Estimated by a model fitted to DFT

Task: estimate the ML-HSE06 result for N on Si's site next to Te on Si's site in 3C-SiC (remark: shallow levels aren't counted).
Answer: energy of the +2/+1 transition above the valence band top 1.57 eV

Task: estimate the surrogate HSE06 result for a complex of the Sn-on-Si substitution and a single C interstitial at nearest-neighbour separation in quartz (SiO2) in P3221 (remark: shallow levels aren't counted).
Answer: thermodynamic charge transition level (+1/0) from the valence band 3.11 eV

Task: estimate the surrogate HSE06 result for the Se_O-W_Hf complex in baddeleyite-type HfO2 (remark: shallow levels aren't counted).
Answer: -1/-3 level, VBM-referenced 5.37 eV

Task: estimate the estimated HSE06 result for a Be_i interstitial beside a Si_N substitution in wurtzite GaN (remark: shallow levels aren't counted).
Answer: thermodynamic charge transition level (+2/+1) from the valence band 0.47 eV

Q: What does estimated HSE06 give for the As_O substitutional defect in the first coordination shell of the Sn-on-Al substitution in theta-Al2O3 (remark: shallow levels aren't counted)?
A: The ε(+1/0) above the valence band maximum is 2.31 eV.

Task: estimate the surrogate HSE06 result for the nearest-neighbour pair of Sb substituting for Zr and Lu substituting for Zr in monoclinic ZrO2 in P21/c (remark: shallow levels aren't counted).
Answer: (0/-2) level measured from the valence band maximum 3.75 eV

Task: estimate the ML-HSE06 result for the B_Si-Y_Si complex in β-Si3N4 (remark: shallow levels aren't counted).
Answer: transition level above valence band (-1/-2) 2.04 eV

Task: estimate the ML-HSE06 result for H at an interstitial site and a single As atom replacing B on neighbouring sites in bulk hexagonal BN (remark: shallow levels aren't counted).
Answer: location of ε(+1/0) above the valence band edge 3.61 eV

Q: What does surrogate HSE06 give for a nearest-neighbor pair of sulfur replacing a tellurium atom and fluorine at a tellurium site in zinc-blende CdTe (remark: shallow levels aren't counted)?
A: The (+1/-1) level measured from the valence band maximum is 1.46 eV.

Q: What does ML-HSE06 give for one Re atom in place of a host Ga atom and the Li interstitial side by side in crystalline InGaZnO4, with Ga and Zn ordered in rows (remark: shallow levels aren't counted)?
A: The location of ε(+2/+1) above the valence band edge is 2.44 eV.

Task: estimate the ML-HSE06 result for the C_In-Sn_In pair in bixbyite In2O3 in Ia-3 (remark: shallow levels aren't counted).
Answer: (+2/+1) level measured from the valence band maximum 2.46 eV

Task: estimate the estimated HSE06 result for S on O's site next to interstitial Li in HfZrO4 in Pc (an ordered alloy) (remark: shallow levels aren't counted).
Answer: transition level for +5/+3 relative to the VBM 1.42 eV

Task: estimate the ML-HSE06 result for interstitial Co paired with P on the O sublattice at nearest-neighbour distance in rutile TiO2 (remark: shallow levels aren't counted).
Answer: 0/-1 level relative to the VBM 3.14 eV

Q: What does estimated HSE06 give for the Y_Al-O_i complex in wurtzite AlN in P63mc (remark: shallow levels aren't counted)?
A: The energy of the 0/-2 transition above the valence band top is 3.01 eV.

Q: What does surrogate HSE06 give for the Fe_i-Li_i pair in 2H-MoS2 (remark: shallow levels aren't counted)?
A: The transition level for +3/+2 relative to the VBM is 0.08 eV.

Q: What does ML-estimated HSE06 give for a nearest-neighbor pair of a V_Mg vacancy and Sn substituting for Mg in B1 MgO (remark: shallow levels aren't counted)?
A: The thermodynamic charge transition level (+2/+1) from the valence band is 0.05 eV.

Q: What does estimated HSE06 give for substitutional Sc on the Zn sublattice next to Si replacing a Se atom in zinc-blende ZnSe (remark: shallow levels aren't counted)?
A: The (0/-1) level measured from the valence band maximum is 1.08 eV.

Task: estimate the ML-HSE06 result for a sodium atom at an interstitial site beside arsenic replacing an oxygen atom in cubic Y2O3 (remark: shallow levels aren't counted).
Answer: (0/-2) level measured from the valence band maximum 5.59 eV

Q: What does surrogate HSE06 give for a V_O vacancy next to a Na atom at an interstitial site in rutile GeO2 (remark: shallow levels aren't counted)?
A: The thermodynamic +3/+1 level above the valence band is 2.02 eV.

Task: estimate the estimated HSE06 result for the nearest-neighbour configuration of Al at a site normally held by W and interstitial Na in bulk 2H-WS2 (remark: shallow levels aren't counted).
Answer: transition level above valence band (-1/-2) 0.5 eV

Q: What does ML-HSE06 give for substitutional Al on the Zn sublattice paired with Ta at a Zn site in wurtzite ZnO (remark: shallow levels aren't counted)?
A: The thermodynamic +4/+3 level above the valence band is 1.39 eV.

Task: estimate the ML-predicted HSE06 result for a nearest-neighbor pair of interstitial copper and a P_C substitution in diamond (remark: shallow levels aren't counted).
Answer: E(0/-1) − E_VBM 5.15 eV

Q: What does estimated HSE06 give for a complex of a Na atom occupying a Sr site and a Fe atom at an interstitial site in tetragonal SrTiO3 (remark: shallow levels aren't counted)?
A: The +2/+1 level, VBM-referenced is 1.33 eV.

Q: What does ML-HSE06 give for W in place of one Ga atom paired with a F_i interstitial in β-Ga2O3 (remark: shallow levels aren't counted)?
A: The 0/-1 ionization level above the VBM is 3.96 eV.